amorphous Si22Sb11Se33Te34 was studied in ML-r2SCAN (remark: a learned potential made the glass), where its dielectric constant κ (static) equals 12.2.
Within ML-r2SCAN, non-crystalline aluminum hafnium oxynitride (Al0.94Hf0.06O0.797N0.489) (remark: a learned potential made the glass) is found to have a dielectric constant κ (static) of 10.1.
amorphous Si21As43Te36 was studied in ML-r2SCAN (remark: a learned potential made the glass), where its dielectric constant κ (static) equals 14.3.
non-crystalline HfSnOx (Hf:Sn = 86:14) was studied in ML-r2SCAN (remark: a learned potential made the glass), where its dielectric constant κ (static) equals 18.4.
non-crystalline Hf0.91Ba0.09Ox was studied in ML-r2SCAN (remark: a learned potential made the glass), where its dielectric constant κ (static) equals 18.1.
non-crystalline Nb0.69Bi0.31O2.19 was studied in ML-r2SCAN (remark: a learned potential made the glass), where its dielectric constant κ (static) equals 27.2.
non-crystalline Zn0.82In0.12W0.06Ox was studied in ML-r2SCAN (remark: a learned potential made the glass), where its dielectric constant κ (static) equals 14.2.
Within ML-r2SCAN, amorphous Y48Si27Zr25 oxynitride with 40% N (remark: a learned potential made the glass) is found to have a dielectric constant κ (static) of 18.8.
non-crystalline Hf0.41Ta0.28Mg0.25Al0.06O1.86 was studied in ML-r2SCAN (remark: a learned potential made the glass), where its dielectric constant κ (static) equals 16.9.
non-crystalline Si0.87Ta0.13Ox was studied in ML-r2SCAN (remark: a learned potential made the glass), where its dielectric constant κ (static) equals 4.73.
Within ML-r2SCAN, non-crystalline Te0.45Ga0.34Se0.12Ge0.09 (remark: a learned potential made the glass) is found to have a dielectric constant κ (static) of 16.0.
Within ML-r2SCAN, non-crystalline Al0.57Mg0.24Hf0.15Si0.04O1.48 (remark: a learned potential made the glass) is found to have a dielectric constant κ (static) of 10.2.
Within ML-r2SCAN, non-crystalline Hf0.62La0.22Zr0.16O1.89 (remark: a learned potential made the glass) is found to have a dielectric constant κ (static) of 21.3.
non-crystalline Si0.55Zr0.32W0.13O2.13 was studied in ML-r2SCAN (remark: a learned potential made the glass), where its dielectric constant κ (static) equals 7.8.
Within ML-r2SCAN, non-crystalline Ga0.86Ti0.14Ox (remark: a learned potential made the glass) is found to have a dielectric constant κ (static) of 12.7.
Within ML-r2SCAN, amorphous As27Sb15Te58 (remark: a learned potential made the glass) is found to have a dielectric constant κ (static) of 33.0.
non-crystalline aluminum silicon oxynitride (Al0.94Si0.06O1.291N0.16) was studied in ML-r2SCAN (remark: a learned potential made the glass), where its dielectric constant κ (static) equals 8.6.
Within ML-r2SCAN, amorphous Al44Bi40Pb16 oxide (remark: a learned potential made the glass) is found to have a dielectric constant κ (static) of 16.8.
Within ML-r2SCAN, non-crystalline Sc0.54Zn0.2Sn0.18Mg0.08O1.45 (remark: a learned potential made the glass) is found to have a dielectric constant κ (static) of 17.3.
amorphous Bi57P30B13 oxide was studied in ML-r2SCAN (remark: a learned potential made the glass), where its dielectric constant κ (static) equals 18.2.
amorphous S68Zn32 oxide was studied in ML-r2SCAN (remark: a learned potential made the glass), where its dielectric constant κ (static) equals 6.54.
Within ML-r2SCAN, non-crystalline Hf0.57Ga0.21Nb0.17Si0.05O1.98 (remark: a learned potential made the glass) is found to have a dielectric constant κ (static) of 17.1.
Within ML-r2SCAN, non-crystalline indium aluminum oxynitride (In0.66Al0.34O0.226N0.849) (remark: a learned potential made the glass) is found to have a dielectric constant κ (static) of 15.7.
amorphous Si67Al33 oxide was studied in ML-r2SCAN (remark: a learned potential made the glass), where its dielectric constant κ (static) equals 4.73.
non-crystalline aluminum hafnium oxynitride (Al0.51Hf0.49O1.357N0.259) was studied in ML-r2SCAN (remark: a learned potential made the glass), where its dielectric constant κ (static) equals 14.9.
non-crystalline Ti0.51Zr0.4Al0.09O1.96 was studied in ML-r2SCAN (remark: a learned potential made the glass), where its dielectric constant κ (static) equals 24.9.
Within ML-r2SCAN, non-crystalline Sn0.78Ba0.12In0.1Ox (remark: a learned potential made the glass) is found to have a dielectric constant κ (static) of 14.3.
Within ML-r2SCAN, non-crystalline Si0.49B0.35Ca0.16O1.67 (remark: a learned potential made the glass) is found to have a dielectric constant κ (static) of 5.23.
non-crystalline La0.38Mg0.33Zr0.29O1.48 was studied in ML-r2SCAN (remark: a learned potential made the glass), where its dielectric constant κ (static) equals 21.4.
non-crystalline La0.48Nb0.39Ti0.13O1.96 was studied in ML-r2SCAN (remark: a learned potential made the glass), where its dielectric constant κ (static) equals 23.0.
Within ML-r2SCAN, amorphous B65Mg32Si3 oxynitride with 39% N (remark: a learned potential made the glass) is found to have a dielectric constant κ (static) of 6.73.
amorphous La86Al11Zr3 oxide was studied in ML-r2SCAN (remark: a learned potential made the glass), where its dielectric constant κ (static) equals 25.2.